{"compound": "GaMn3Nb2", "space_group": "P63/mmc, hexagonal", "method": "ML-PBEsol", "shear modulus [GPa]": 92}
{"compound": "BaCo3La2O9", "space_group": "P-6m2, hexagonal", "method": "ML-HSE06", "predicted band gap [eV]": 0.00}
{"compound": "P63/mmc PtSn(10-11) contact to P-3m1 BaMg2Bi2(10-11), lattice match 4", "method": "ML-r²SCAN+rVV10 with HSE06 band edges", "remark": "this method failed a lab check", "electron barrier [eV]": 0.59}
{"compound": "MgSe3Sr2", "space_group": "Cmc21, orthorhombic", "method": "ML-r2SCAN", "electronic permittivity by r2SCAN": 4.47}
{"compound": "F4K2Sr", "space_group": "Pbam, orthorhombic", "method": "ML-r2SCAN", "predicted band gap [eV]": 6.70}
{"compound": "As2LiTe3", "space_group": "I-4, tetragonal", "method": "ML-r²SCAN+rVV10", "shear modulus [GPa]": 7.5}
{"compound": "GaHg2LiS4", "space_group": "I-42m, tetragonal", "system": "Hg_Li", "method": "ML-HSE06", "remark": "further charges may be stable", "transition level above valence band (+1/0) [eV]": 1.93}
{"compound": "Al4Rh7TaTi6", "space_group": "Pm-3m, cubic", "method": "ML-r2SCAN", "formation energy [eV per atom]": -0.86}
{"compound": "ordered Ba0.5Ca0.5TiN2", "space_group": "C2/c, monoclinic", "method": "ML-r2SCAN", "predicted band gap [eV]": 1.93}
{"compound": "Zr–Ta–Hf–O glass (23.76 at.% Zr, 7.38 at.% Ta, 0.96 at.% Hf and 67.9 at.% O)", "method": "ML-r2SCAN", "remark": "a learned potential made the glass", "static dielectric constant": 22.9}
{"compound": "P-43m Cu3VS4(100) covered by Fm-3m SnTe(100)", "method": "ML-r²SCAN+rVV10 with HSE06 band edges", "valence offset (film less substrate) [eV]": 1.29}
{"compound": "Si–B–Al–O glass (20.5 at.% Si, 9 at.% B, 6.5 at.% Al and 64.1 at.% O)", "method": "ML-r²SCAN with HSE06's shift", "remark": "a learned potential made the glass; this method failed a lab check", "predicted Tauc gap [eV]": 7.34}
{"compound": "Co(0001) on ThO2(110)", "method": "ML-r²SCAN+rVV10", "remark": "this method failed a lab check", "work of separation [J/m²]": 1.20}
{"compound": "Sr2GaGeAs", "space_group": "P1", "method": "ML-r²SCAN+rVV10", "bulk modulus [GPa]": 41.2}
{"compound": "Si–La–O glass (29.1 at.% Si, 5.1 at.% La and 65.8 at.% O)", "method": "ML-r²SCAN with HSE06's shift", "remark": "a learned potential made the glass; this method failed a lab check", "predicted Tauc gap [eV]": 6.61}
{"compound": "CsCdAs", "space_group": "P4/nmm", "system": "(001) surface", "method": "ML-r2SCAN", "ionization potential [eV]": 1.42}